Machine-learning estimates, not calculations

According to ML-predicted DFT-HSE06, a defect pair of Hf-site Lu and vanadium in an interstitial position in HfO2 (hafnium oxide) (No. 29) has an Eb (energy cost of separating the pair) for neutral pair from neutral constituents of 4.05 eV.
According to ML-DFT-HSE06, a Sb_C-F_i pair in 4H-silicon carbide (remark: shallow levels aren't counted) has a (0/+1) donor level above the valence band of 0.63 eV.
At the estimated DFT-HSE06 level, Be on Al's site next to Li on Al's site in α-Al2O3 (R-3c) (remark: shallow levels aren't counted) shows a (+1/+2) double donor level below the conduction band of 7.75 eV.